Surrogate-model predictions

aluminum(001)/corundum-type indium oxide (01−12) | ML-r2SCAN+rVV10 (remark: this method failed a lab check: a work of adhesion's change between two substrates) | work of separation 2.3 J m⁻²
film of platinum(100) (Fm-3m) on Pd<sub>7</sub>Se<sub>4</sub>(010) (P2<sub>1</sub>2<sub>1</sub>2) | ML-r2SCAN+rVV10 | work of separation 2.7 J m⁻²
film of iron rhodium (110) (Pm-3m) on niobium gallium carbide (0001) (P6<sub>3</sub>/mmc) | ML-r2SCAN+rVV10 | work of separation 4.7 J m⁻²
film of tungsten carbide (10-10) (P-6m2) on lanthanum monosulfide (100) (Fm-3m) | ML-r2SCAN+rVV10 | work of separation 2.6 J m⁻²
film of lead iodide (0001) (P6<sub>3</sub>mc) on potassium magnesium hydride (110) (Pm-3m) | ML-r2SCAN+rVV10 | work of separation 0.2 J m⁻²
P-4m2 CdZnTe2(112) [zincblende (110)] on Pnma YF3(010) | ML-r2SCAN+rVV10 | work of separation 0.3 J m⁻²
P-6m2 MoC(10-10) on Pm-3m YPt3(111) | ML-r2SCAN+rVV10 | work of separation 3.8 J m⁻²
film of lithium(110) (Im-3m) on Ta<sub>2</sub>Se<sub>3</sub>(10-1) (P2<sub>1</sub>/m) | ML-r2SCAN+rVV10 | work of separation 1.5 J m⁻²
film of copper germanium sulfide (010) (Cc) on Na<sub>2</sub>PtO<sub>2</sub>(010) (Immm) | ML-r2SCAN+rVV10 | work of separation 0.8 J m⁻²
film of lutetium monosulfide (100) (Fm-3m) on silver(111) (Fm-3m) | ML-r2SCAN+rVV10 | work of separation 1.5 J m⁻²
Cmcm InBr(010) on P-4m2 HgCdTe2(100) [zincblende (110)] | ML-r2SCAN+rVV10 | work of separation 0.3 J m⁻²
film of hafnium(0001) (P6<sub>3</sub>/mmc) on scandium disilicate (110) (C2/m) | ML-r2SCAN+rVV10 (remark: this method failed a lab check: work of separation) | work of separation 1.7 J m⁻²